Properties predicted by machine learning for materials that may not exist (not first-principles results)

AgScZrS4 (#74), at 300 K / ML-DFT (r2SCAN) / heat capacity at constant volume (Cv) 1.7 MJ/(m³ K)
CaNi4O5 (#71), at 300 K / ML-r2SCAN+U / heat capacity at constant volume (Cv) 3.4 MJ/(m³ K)
Ga2S3 (#9), at 300 K / ML-DFT (r2SCAN) / heat capacity at constant volume (Cv) 1.7 MJ/(m³ K)
Ca3V2O3Se4 (#173), at 300 K / ML-DFT (r2SCAN) / heat capacity at constant volume (Cv) 1.8 MJ/(m³ K)